Estimates, from a fitted model

# ML-estimated volume per atom [Å³ per atom]; ML-estimated bulk modulus K [GPa]; ML-estimated highest phonon frequency [cm⁻¹]; ML-estimated Debye temperature [K]
SiAg6SnS8: 22.2 48 539 195
Cu2AsClSe4 (P21/m): 23.2 41 291 215
CuIBr: 28.9 18 204 136
intermetallic Ca3Os12Rh4: 16.12 230 290 295
La6In23C (lanthanum indium carbide): 25.9 57 206 190
Na8GeO6: 14.01 53 637 436
MgHClO: 12.86 41 2526 432
KRbSm2Se4: 30.7 38 178 217